## Pt₄Ag₃TlLi₄F₂₄ [P2₁/m]
ML-r2SCAN results
Fröhlich coupling constant α for electrons: 9.1

## SnPd₃O₈ [P2/m]
ML-r2SCAN results
Fröhlich coupling constant α for electrons: 0.59

## Ba₄LiP₃O₁₂ [Pbam]
ML-r2SCAN results
Fröhlich coupling constant α for electrons: 4.1

## Mg3PN [Pm-3m]
ML-r2SCAN+rVV10 and r2SCAN results
Fröhlich coupling constant α for electrons: 0.92

## Y₃LiK₃O₃F₈ [P2₁]
ML-r2SCAN results
Fröhlich coupling constant α for electrons: 12.3

## Ga₆Sr₅O₁₄ [Cmc2₁]
ML-r2SCAN results
Fröhlich coupling constant α for electrons: 2.31

## Ga3PO3 [C2/m]
ML-r2SCAN results
Fröhlich coupling constant α for electrons: 1.13

## CdGa₂SiS₄ [Pmn2₁]
ML-r2SCAN results
Fröhlich coupling constant α for electrons: 0.88

## Bi₂Ho₄S₉ [Pnma]
ML-r2SCAN+rVV10 and r2SCAN results
Fröhlich coupling constant α for electrons: 1.46

## TlAsSe₃ [P3̄]
ML-r2SCAN+rVV10 and r2SCAN results
Fröhlich coupling constant α for electrons: 1.36

## SnHfMg₂N₄ [Cm]
ML-r2SCAN results
Fröhlich coupling constant α for electrons: 0.75

## RhSbTe [P2₁3]
ML-r2SCAN+rVV10 and r2SCAN results
Fröhlich coupling constant α for electrons: 0.236

## SnNiSe₃ [C2/m]
ML-r2SCAN+rVV10 and r2SCAN results
Fröhlich coupling constant α for electrons: 0.232

## La2Sc2AlGaS9 [Cm]
ML-r2SCAN+rVV10 and r2SCAN results
Fröhlich coupling constant α for electrons: 1.84

## Tl₆SeBr₄ [P4/mnc]
ML-r2SCAN+rVV10 and r2SCAN results
Fröhlich coupling constant α for electrons: 1.58

## Na₂B₂SeTe₃ [P3]
ML-r2SCAN results
Fröhlich coupling constant α for electrons: 1.54

## SrLiAsO₄ [P6₁]
ML-r2SCAN results
Fröhlich coupling constant α for electrons: 2.70

## gadolinium iodide [Cmcm]
ML-r2SCAN+rVV10 and r2SCAN results
Fröhlich coupling constant α for electrons: 4.3

## CsNbO₉S₂ [Pnma]
ML-r2SCAN results
Fröhlich coupling constant α for electrons: 9.9

## Ag₂SrGeS₄ [I222]
ML-r2SCAN results
Fröhlich coupling constant α for electrons: 1.14

## lithium calcium phosphate [P6₃]
ML-r2SCAN results
Fröhlich coupling constant α for electrons: 2.87

## Zn₃Te₂Se [Cc]
ML-r2SCAN+rVV10 and r2SCAN results
Fröhlich coupling constant α for electrons: 0.273

## Sb₂Se₂S [P6₃mc]
ML-r2SCAN+rVV10 and r2SCAN results
Fröhlich coupling constant α for electrons: 0.60

## Li₂BaMgAs₂O₈ [P3̄]
ML-r2SCAN results
Fröhlich coupling constant α for electrons: 2.49